# Learned estimates of DFT results for known or invented materials

When Al5Ba5Pb (P-6m2) is calculated with ML-r2SCAN, from the Fermi surface, the average Drude plasma frequency is 2.01 eV.
We ran ML-r²SCAN on MoPd5Sn2U (I4/mmm) and found that its plasma energy is 3.01 eV.
When Ag8LaMgZn5 (R3m) is calculated with ML-r²SCAN, the plasma energy is 4.90 eV.
When Ga2Ir2La (P4/nmm) is calculated with ML-r²SCAN, the plasma energy is 3.80 eV.
We ran ML-r²SCAN on Co2Fe2InSi6 (I-42m) and found that its plasma energy is 2.33 eV.
We ran ML-r²SCAN on Rh8Si3Zn (Pm) and found that its plasma energy is 2.92 eV.
When PdSi4Te3 (P2_1/m) is calculated with ML-r²SCAN, the plasma energy is 2.45 eV.
We ran ML-r²SCAN on InMnPt6 (P4/mmm) and found that its plasma energy is 5.19 eV.